ML estimates (not first-principles results)

Q: What does an ML model of a dielectric-dependent hybrid + spin-orbit coupling give for the interface of β-AlGa0.5In0.5O3 with β-Ga1.75In0.25O3, pseudomorphic on β-Al0.25In0.25Ga1.5O3(001) (remark: this method failed a lab check)?
A: The hole barrier from the first layer into the second is 0.0 eV.

Q: What does ML-DFT (PBEsol) give for the (001) surface of KCa2Au4 [I4/mmm]?
A: The work function is 1.5 eV.

Task: estimate the ML-DFT (r2SCAN) result for AlPb [Immm].
Answer: estimated band gap 0.0 eV

Q: What does ML-DFT (r2SCAN) give for Nb5Pt4CuAl2Ge3 [I-4m2, tetragonal]?
A: The bulk modulus is 181 GPa.

Q: What does ML-DFT (r2SCAN) give for a neutral Cu monovacancy in Cu7V [Fm-3m, cubic] (Cu-rich limit)?
A: The formation energy is 1.1 eV.

Q: What does ML-HSE06 + spin-orbit coupling give for ZnO/Al0.875Ga0.125N on Al0.0625Ga0.9375N(0001) (remark: this method failed a lab check)?
A: The hole barrier from the first layer into the second is 0.6 eV.

Q: What does ML-HSE06 + spin-orbit coupling give for the interface of Al0.25Ga0.75As0.5P0.5 with Ga0.25Al0.75Sb, pseudomorphic on In0.375Ga0.625As(001) (remark: this method failed a lab check)?
A: The hole barrier from the first layer into the second is -0.7 eV.

Task: estimate the ML model of the study of adsorption in HSE06 (starting from r2SCAN's structures) result for a SrZn2Al(100) slab [Pnma, orthorhombic].
Answer: adsorption energy of H by HSE06 -0.4 eV